Estimates for ideal, clean interfaces

Compound; Method; Remark; Separation work [J m⁻²]
Pm-3n V3Sn(100) on Im-3m Ta(100); ML-r²SCAN+rVV10; -; 4.29
P4/mmm FePt(101) on Pnnm Pd2B(010); ML-r²SCAN+rVV10; -; 3.22
film of P4/mbm V₃B₂(201) on Pm3̄m NbIr₃(100); ML-r²SCAN+rVV10; -; 5.65
film of R3̄m Al₄C₃(0001) on P3̄m1 SnSe₂(0001); ML-r²SCAN+rVV10; -; 0.4
P63/mmc Ti2AlN(0001) on P6/mmm TiB2(10-12); ML-r²SCAN+rVV10; -; 4.49
P63/mmc Hf2S(0001) on Pm-3m ScF3(110); ML-r²SCAN+rVV10; this method failed a lab check: work of separation; 1.28
film of P6₃/mmc Ru(0001) on I4/mcm Hf₂Ge(211); ML-r²SCAN+rVV10; -; 4.54
Fm-3m CoSi2(111) on Fm-3m Al(100); ML-r²SCAN+rVV10; -; 2.21
film of F4̄3m BN(110) on P2₁3 FeSi(110); ML-r²SCAN+rVV10; -; 1.73
film of I4/mmm WSi₂(110) on P6₃/mmc Ti₂InN(0001); ML-r²SCAN+rVV10; -; 4.91
film of P4mm PbTiO₃(100) on Cmcm DyCl₃(001); ML-r²SCAN+rVV10; -; 0.32
film of Pnma Co₂Si(001) on I4₁/a SrAu₂O₄(100); ML-r²SCAN+rVV10; this method failed a lab check: work of separation; 3.07